## Pd₂MgSiSe₃S [#2], point defect N_{Se}
an ML model of the study of a defect (r2SCAN, against HSE06's band edges, with one trapped carrier's self-interaction removed) results
remark: further charges may be stable
defect's formation energy in mid-gap, under the growth that favours it: 2.99 eV

## Sr14Li13OsRu7N32 [C2/m], Ni on Ru's site
an ML model of the study of a defect (r2SCAN, against HSE06's band edges) results
remark: further charges may be stable
defect's formation energy in mid-gap, under the growth that favours it: 1.56 eV